Calculated results with some random noise added

{"compound": "3C-SiC", "space_group": "No. 216", "system": "defect pair of a silicon vacancy and interstitial hydrogen (V_Si–H_i)", "method": "approximate HSE06", "remark": "v_Si–H_i can rearrange into a lower defect; v_Si can rearrange into a lower defect", "binding energy of the complex for V_Si (q = 0) + H_i (q = -1) -> (V_Si-H_i) (q = -1) (energy released on pairing) [eV]": 4.59}